Estimates, from a fitted model

Columns: ML-estimated band gap E_g [eV]; ML-estimated formation enthalpy per atom [eV/atom]; ML-estimated Young's modulus [GPa]; ML-estimated bulk modulus [GPa]; ML-estimated melting point [kelvin]
InP₀.₉₆Ge₀.₀₄: 1.38 -0.32 80 69 1234
InCrLa₂NaO₈: 2.33 -2.70 110 98 1541
K2Sc8MnO15: 3.17 -3.45 180 150 2128
CuH₈Si₄SBrO: 3.04 -0.35 21 14.8 472
Pb₃Cl₈: 3.58 -1.07 24 23.1 585
Bi₀.₀₈GaSb₀.₉₂: 0.49 -0.20 77 57 887
Ge₀.₂₇TePb₀.₇₃: 0.35 -0.31 53 37.9 1005
BiNiY₃S₇: 1.18 -1.59 90 67 1563
SnAg₂In₂S₆: 1.71 -0.53 54 51 1069
TiP₂H₈Cl₆: 3.26 -0.73 13 8.9 322
DyH₃: 2.55 -0.63 130 89 1400
NaTi2F7: 5.14 -3.54 75 58 1079
Li₂KP: 1.87 -0.64 42 23.7 1065
Cs₃Pd₀.₄₁Zn₀.₅₉Br₅: 2.36 -1.68 15 12.7 746
Cu₀.₅GeBa₁.₄₅Eu₀.₃Te₄: 0.86 -1.04 35 28.6 1120
Cu2GeS2.2Se0.8: 1.50 -0.36 78 75 1034
RbCeTe0.05Se0.95S: 2.34 -2.08 52 37.7 1672
Pd₀.₀₃Pt₀.₉₇S₂: 0.84 -0.36 90 49.2 1325
YAgSe2: 1.86 -1.39 62 54 1394
RbTb0.1Gd0.9S2: 3.71 -2.11 65 44.9 1799
AgLaTe₂: 1.18 -1.18 55 44.5 1443
Na0.6Ag0.4Cl: 4.39 -1.51 28 30.4 714
CoCs₂Se₂: 2.14 -1.03 21 18.7 1070
Cd₄P₀.₀₈As₁.₉₂Br₃: 1.88 -0.62 35 33.0 893
SrZn₃O₄: 3.39 -2.09 120 114 1799
Cs2Zn0.95Cd0.05Ge3S8: 3.28 -0.88 31 21.2 984
TlCa2(OH)7: 4.05 -1.58 59 50 849
In₃GaS₆: 2.55 -0.83 54 46.2 1282
Y₀.₈Yb₀.₂F₃: 5.66 -4.39 130 95 1497
Tb₂Ge₂Se₂O₅ (space group I4/mmm): 2.68 -2.45 100 91 1547
CuCr1.53Ti0.47Se4: 0.41 -0.73 77 78 1281
VBi(SO4)2: 2.27 -1.65 74 43.4 971